Learned estimates of DFT results for known or invented materials (not first-principles results).

| Crystal | Space group | System | Method | Energy to exchange two nearby atoms [eV] |
|---|---|---|---|---|
| Ca2CoSn | Imm2 | Co and Ca on each other's sites, charge: 0 | ML-DFT-r2SCAN | 2.38 |